Properties predicted by machine learning (not first-principles results).

ML-DD-RSH-CAM with spin-orbit coupling predicts that MgTi2Ga2Se3O4 (P2/c) has a predicted band-gap energy of 1.71 eV.

ML-HSE gives Na2UF6 (Immm) a predicted band-gap energy of 3.52 eV.

ML-GW (G₀W₀@r2SCAN) gives SiNbSbO6 (P-1) a predicted band-gap energy of 4.85 eV.

ML-HSE predicts that Ga10Ni3PtO13 (C2/m) has a predicted band-gap energy of 1.42 eV.